crystal	symmetry	case	method	remark	result
Nb2Ni2BaO8	R-3	(0001) surface	ML-r2SCAN+U	-	valence band maximum below the vacuum level 5.1 eV
LaPt2/AlSb (001) interface	-	-	ML-r2SCAN	-	areal energy density of the interface 0.0 J/m2
double-layer FeCl2	-	-	ML-r2SCAN+rVV10	this method failed a lab check	work of separation W_sep 0.21 J/m2
TiPbSr2O6	Pmc2_1	-	ML-r2SCAN, without spin-orbit coupling, over all directions	-	CBM effective mass 0.5 m_e
amorphous Si0.74Al0.12B0.1La0.04O0.94N0.62	-	-	ML-r2SCAN+rVV10	a learned potential made the glass	density (d) 2.8 g/cm^3
BeBa6Te3O16	I-43m	interstitial oxygen	ML-r2SCAN with HSE06 band edges	further charges may be stable	donor level (+/0) above E_v 1.1 eV
HfCa6O8	Fm-3m	calcium hopping between interstitial positions, ion charge: 2, path: the easiest	ML-r2SCAN on a learned potential's paths	-	migration barrier 3.0 eV
Ni2Ga2Ce	I4/mmm	(114) surface	ML-r2SCAN	-	workfunction 3.7 eV
In4SnSb4Pd4Se3	R3m	-	ML-r2SCAN+rVV10	without LO-TO splitting	highest optical phonon frequency at Γ 199 cm-1
rhombohedral RbTmO2 (10-14)/monoclinic Te2O5 (100) stack	-	-	ML-r2SCAN+rVV10 with HSE06 band edges	4f levels left out	valence band discontinuity ΔE_v (positive if higher in the film) 1.5 eV
SnPd2Mg8	Imm2	-	ML-r2SCAN	-	formation energy from the elements -0.3 eV/atom
Sr4In3Sn3Bi4	C2/m	-	ML-r2SCAN+rVV10	-	orientation-averaged linear expansion coefficient α(300 K) 17 ppm/°C
Hg2Ba6Sb2Te5	R-3m	-	ML-r2SCAN+rVV10	-	modulus of rigidity (G) 18 GPa
amorphous La0.46Si0.36Al0.18O1.22N0.31	-	-	an ML model of a learned potential	-	mass per unit volume 4.7 g/cm^3
Sn3MnTa4O16	P2/m	-	ML-r2SCAN+U	-	hole effective mass m_h* 4 m_e
Ba7TiN6	P43212	-	ML-r2SCAN+rVV10	-	formation energy from the elements -0.9 eV/atom